Surrogate-model predictions

## Pt(110) on top of Cr5B3(101)
estimated r²SCAN+rVV10 results
interfacial work of separation: 5.28 J/m^2

## Nb3Ge(100) on top of In(001)
estimated r²SCAN+rVV10 results
interfacial work of separation: 2.63 J/m^2

## W2C(010) on top of CdCN2(01-12)
estimated r²SCAN+rVV10 results
remark: this method failed a lab check: work of separation
interfacial work of separation: 2.07 J/m^2

## NbP(001) on top of Mn3Ga(001)
estimated r²SCAN+rVV10 results
interfacial work of separation: 3.56 J/m^2

## RhSi(100) on top of Hf2S(10-12)
estimated r²SCAN+rVV10 results
interfacial work of separation: 3.45 J/m^2

## Ta2B(101) on top of Sr2Ge(010)
estimated r²SCAN+rVV10 results
remark: this method failed a lab check: work of separation
interfacial work of separation: 2.22 J/m^2

## Fm-3m Ir(111) on R-3m Y2C(10-14)
estimated r²SCAN+rVV10 results
interfacial work of separation: 3.7 J/m^2

## HgPo(110) on top of KErS2(10-14)
estimated r²SCAN+rVV10 results
remark: this method failed a lab check: work of separation
interfacial work of separation: 0.61 J/m^2

## HfTe2(0001) on top of CaCrO4(110)
estimated r²SCAN+rVV10 results
remark: this method failed a lab check: work of separation
interfacial work of separation: 0.23 J/m^2

## Pmmn Cu3Sn(001) on P63mc BeO(10-10)
estimated r²SCAN+rVV10 results
remark: this method failed a lab check: work of separation
interfacial work of separation: 0.77 J/m^2

## CoAl(110) on top of SrUO4(01-12)
estimated r²SCAN+rVV10 results
remark: this method failed a lab check: work of separation
interfacial work of separation: 1.45 J/m^2

## Ru(0001) on top of NiGe(001)
estimated r²SCAN+rVV10 results
interfacial work of separation: 3.33 J/m^2

## Cu(111) on top of CaSb2O6(10-11)
estimated r²SCAN+rVV10 results
remark: this method failed a lab check: work of separation
interfacial work of separation: 1.49 J/m^2

## P63/mmc Ti2AlN(10-10) on Pnnm CaBr2(100)
estimated r²SCAN+rVV10 results
remark: this method failed a lab check: work of separation
interfacial work of separation: 0.45 J/m^2

## P63mc ZnS(10-10) [4H polytype] on Pm-3m KMgF3(100)
estimated r²SCAN+rVV10 results
interfacial work of separation: 0.44 J/m^2

## Nb2B3(010) on top of Nb3Si(110)
estimated r²SCAN+rVV10 results
interfacial work of separation: 4.4 J/m^2

## Ta2Se3(10-1) on top of Ti(10-11)
estimated r²SCAN+rVV10 results
interfacial work of separation: 2.46 J/m^2

## GaAs(100) on top of LaAsTe(001)
estimated r²SCAN+rVV10 results
interfacial work of separation: 0.87 J/m^2

## Cmcm YGe3(021) on P-3m1 CaZn2As2(0001)
estimated r²SCAN+rVV10 results
remark: this method failed a lab check: work of separation
interfacial work of separation: 1.02 J/m^2

## Nb(111) on top of Ir(110)
estimated r²SCAN+rVV10 results
interfacial work of separation: 6.16 J/m^2

## MgCu2(111) on top of GdSb(100)
estimated r²SCAN+rVV10 results
interfacial work of separation: 1.87 J/m^2

## Fm-3m Al(110) on Pnma NiSi(001)
estimated r²SCAN+rVV10 results
interfacial work of separation: 2.44 J/m^2

## Pt(111) on NiSi(111) (MnP structure)
estimated r²SCAN+rVV10 results
remark: this method has passed no lab check, and failed one on pairs that react
interfacial work of separation: 4.1 J/m^2

## CuAu3(110) on top of Sn(100)
estimated r²SCAN+rVV10 results
interfacial work of separation: 1.88 J/m^2

## WO3(010) with a Li(110) overlayer
estimated r²SCAN+rVV10 results
remark: this method failed a lab check: a work of adhesion's change between two substrates
interfacial work of separation: 2.69 J/m^2

## FeAl3Si2(110) on top of HfB2(10-11)
estimated r²SCAN+rVV10 results
interfacial work of separation: 3.13 J/m^2

## Pd(100) on top of Bi2MoO6(110)
estimated r²SCAN+rVV10 results
remark: this method failed a lab check: work of separation
interfacial work of separation: 1.22 J/m^2

## β-W(110) on top of NbPd3(112)
estimated r²SCAN+rVV10 results
interfacial work of separation: 4.63 J/m^2

## YN(100) on top of monoclinic BiVO4(010)
estimated r²SCAN+rVV10 results
interfacial work of separation: 1.41 J/m^2

## VNi3(112) on top of RuB2(110)
estimated r²SCAN+rVV10 results
interfacial work of separation: 4.73 J/m^2

## I4/mmm In(110) on P42/mnm ZnF2(110)
estimated r²SCAN+rVV10 results
remark: this method failed a lab check: work of separation
interfacial work of separation: 0.49 J/m^2

## Mo5Si3(110) on top of MoP(0001)
estimated r²SCAN+rVV10 results
interfacial work of separation: 4.76 J/m^2